Estimated by a model fitted to DFT

* cubic Sc2O3, In_Sc-Si_Sc pair: estimated HSE06 (remark: shallow levels aren't counted) distance of the +2/+1 level below the conduction band 5.44 eV